Neural-network predictions for materials that may not exist (not first-principles results).

[ML-r2SCAN+rVV10 with HSE06 band edges] rhodium(111)/sodium tantalate (010): φBn = 0.7 eV
[ML-r2SCAN+rVV10] SnTi3Se8 (space group C222): bulk modulus B0 = 36 GPa